Neural-network predictions for materials that may not exist (not first-principles results)

| Crystal | Space group | Case | Theory | Isotopically pure lattice thermal conductivity [W/mK] |
|---|---|---|---|---|
| CsSe₃TbZn | #63 | T = 300 K | ML-r2SCAN+rVV10 | 1.6 |